| Compound | Space group | Theory | Ideal PCE at 0.5 μm absorber thickness (direct transitions only) [%] |
|---|---|---|---|
| Pb2MnO2BrCl | Cm, #8 | ML-r2SCAN shifted to the HSE06 gap | 1.6 |
| BaGe(NbO4)2 | C2/m, #12 | ML-r2SCAN shifted to the HSE06 gap | 0.0 |